Estimates, from a fitted model

For each compound: ML-estimated enthalpy of formation ΔH_f [eV/atom]; ML-estimated thermal conductivity [W m⁻¹ K⁻¹]; ML-estimated θ_D [K]
Sn0.99TaPb0.01 = -0.14 9.8 268
Cs3Tl2Br9 (R-3c) = -1.3 0.319 107
LiFeICl3 = -1.2 1.01 191
Ba4Ni6BrF23 = -2.8 1.78 317
BaSrV2O7 = -2.9 1.60 323
SiMg4 = -0.11 20.6 416
sodium antimonite = -1.7 2.82 287
Hg2S6 = -0.11 1.16 165
Rh7Pt = -0.01 121 432
Hf2Be6Ge5 = -0.32 15.6 440
CoScO3 = -2.6 7.3 616
Li3GaH6 = -0.22 2.96 515
SnTa2 = -0.14 11.9 267
SbSe = -0.23 1.03 191
scandium arsenate (Cmmm) = -2.6 12.1 610
MgSeO4·H2O = -1.5 2.73 440
Na1.2Y0.07Nb0.93Cl6 = -1.7 0.85 180
Ti4Ru2O (Fd-3m) = -1.2 4.74 399
InSiH4Br = -0.17 1.34 178
AlPd8 = -0.29 47.3 280
aluminum monobromide = -0.9 2.38 213
CsV4Zn2ClO16 = -2.0 1.77 328
Mg0.98Cd0.02H2Cl2O = -1.7 1.89 314
SbClO3 = -0.9 3.12 227
GaSCl7 = -0.76 1.21 158
Cr7Cl16 = -1.4 1.70 218
Ba2Al13O22 = -3.5 4.18 618
Tb2AlSb3 (C2/c) = -0.9 10.7 240
BaBi6 = -0.32 6.6 111
SrZnAsCl = -1.5 1.75 274
Rb2PbBr6 = -1.3 0.448 117
Eu2Pt2O7 = -2.0 6.7 367